BaDy2O4 in Pnma
functional: ML-PBE0
electronic part of the relative permittivity (εel): 3.81

Al₀.₁₂₅Ga₀.₈₇₅As₀.₃₇₅P₀.₆₂₅–Al₀.₁₂₅Ga₀.₈₇₅P heterointerface, pseudomorphic on AlP(001)
functional: ML-HSE06 + SOC
remark: this method failed a lab check
conduction band discontinuity ΔEc (positive if higher in Al₀.₁₂₅Ga₀.₈₇₅P): -0.04 eV

CrO₆TaTi in P-42₁m
functional: ML-HSE
electronic part of the relative permittivity (εel): 5.33

amorphous 34.5In₂O₃–59.2ZnO–6.3Ga₂O₃ (mol%)
functional: ML-r²SCAN
remark: a learned potential made the glass
static dielectric constant ε0: 14.5